Compound, Space group, Case, Functional, Remark, Result
Pt₃Sn(111)/SnO₂(101) interface, -, -, ML-r2SCAN+rVV10 with HSE06 band edges, -, electron injection barrier 0.33 eV
CdCl₂, "P-3m1, #164", O at the Cl position, ML-r2SCAN+rVV10 with HSE06 band edges, further charges may be stable, trap level E_t − E_v (−/0) 2.14 eV
Ca2PtSnO6, P21/c, interstitial H, ML-hybrid DFT (HSE06), further charges may be stable, trap level E_t − E_v (−/0) 2.53 eV
Rb₂LiVSe₄, "Fddd, #70", -, ML-hybrid DFT (HSE06), -, predicted band-gap energy 2.04 eV
SiTeS, "P2₁/c, #14", In at the Si position, "an ML model of the study of a defect (r2SCAN+rVV10, against HSE06's band edges, with one trapped carrier's self-interaction removed)", further charges may be stable, "defect formation energy E_f (E_F at midgap, most favorable chemical potentials) 0.87 eV"
VW2Te2Se4, P3m1, -, ML-r2SCAN+rVV10, -, predicted band-gap energy 0.00 eV
Si₁₅As₃₄Sb₁₅Te₂₇Se₉ glass (at.%), -, -, an ML model of a learned potential, -, mass density (ρ) 4.80 g/cm3
LaZn₂CoCuNi₃, "F-43m, #216", (110) surface, ML-DFT (r2SCAN), -, work function φ 3.60 eV
(Ga₂O₃)₀.₃₆₇(Ta₂O₅)₀.₃(HfO₂)₀.₃₃₃ glass, -, -, ML-r2SCAN with HSE06's shift, a learned potential made the glass; this method failed a lab check, predicted optical gap E_opt from Tauc extrapolation 4.89 eV
Si₃N₄, "I-43d, #220", -, ML-DFT (r2SCAN), -, high-frequency dielectric constant 4.22
Ge₁₉Te₃₄Se₄₇ glass (at.%), -, -, ML-DFT (r2SCAN), a learned potential made the glass, static dielectric constant 14.2
HgZnS₂, "Pmn2₁, #31", "F at the S position, growth conditions most conducive to defect formation", ML-r2SCAN with HSE06 band edges, further charges may be stable, midgap formation energy 0.61 eV